Surrogate-model predictions

surrogate r2SCAN+rVV10 gives the cubic RuAl(110)/rhombohedral LiRhO2(10-14) interface (remark: this method failed a lab check: work of separation) a W_sep of 2.7 J/m^2.
surrogate r2SCAN+rVV10 gives the hexagonal Y5Ge3(0001)/tetragonal KInTe2(100) interface (remark: this method failed a lab check: work of separation) a W_sep of 1.4 J/m^2.
surrogate r2SCAN+rVV10 gives the orthorhombic RuB2(110)/orthorhombic SiS2(010) interface (remark: this method failed a lab check: work of separation) a W_sep of 0.6 J/m^2.
surrogate r2SCAN+rVV10 gives Fd-3m La2Zr2O7(110) on Fm-3m CsH(110) a W_sep of 0.6 J/m^2.
surrogate r2SCAN+rVV10 predicts that the hexagonal BaNiO3(10-10)/trigonal BaMg2Bi2(0001) interface has a W_sep of 1.2 J/m^2.
surrogate r2SCAN+rVV10 gives the tetragonal Hf3Si2(111)/orthorhombic ScGe2(010) interface a W_sep of 3.3 J/m^2.
surrogate r2SCAN+rVV10 predicts that the orthorhombic Ni2Si(101)/hexagonal Ru(10-10) interface has a W_sep of 4.9 J/m^2.
surrogate r2SCAN+rVV10 gives the cubic LaRh2(111)/monoclinic Te2O5(100) interface (remark: this method failed a lab check: work of separation) a W_sep of 3.8 J/m^2.